Surrogate-model predictions

{"compound": "2H-WS2", "system": "Nb at a site normally held by W adjacent to Re substituting for W", "method": "ML-HSE06", "binding energy for all-neutral constituents [eV]": 1.49}
{"compound": "wurtzite ZnO", "system": "nearest-neighbour configuration of substitutional I on the O site and the Ag-on-Zn substitution", "method": "estimated HSE06", "defect-pair binding energy for Ag_Zn(+1) + I_O(+2) → Ag_Zn–I_O(+3) [eV]": 0.78}
{"compound": "4H-SiC", "space_group": "P63mc", "system": "one Sn atom in place of a host Si atom and Mg occupying one C site on neighbouring sites", "method": "ML-predicted HSE06", "binding energy (positive if they attract) (between neutral defects) [eV]": 0.6}
{"compound": "zinc-blende SiGe", "space_group": "F-43m", "system": "vacancy of Si next to interstitial K, an ordered alloy", "method": "ML-estimated HSE06", "remark": "shallow levels aren't counted", "transition level for 0/-1 relative to the VBM [eV]": 0.4}